Machine-learning estimates, not calculations

{"compound": "Pm-3m Pd3Sn(100) on C2/m Sr2Ru3O10(10-1)", "method": "estimated r²SCAN+rVV10", "interface separation energy [J/m^2]": 1.96}
{"compound": "Fm3̄m CoSi₂(111)/R3̄m RbTbSe₂(0001) interface", "method": "estimated r²SCAN+rVV10", "remark": "this method failed a lab check: work of separation", "interface separation energy [J/m^2]": 0.41}
{"compound": "Fm-3m Pt(111) on Fd-3m HfW2(100)", "method": "estimated r²SCAN+rVV10", "interface separation energy [J/m^2]": 6.4}
{"compound": "I4/mcm CuAl₂(211)/Fm3̄m Pt(111) interface", "method": "estimated r²SCAN+rVV10", "interface separation energy [J/m^2]": 4.58}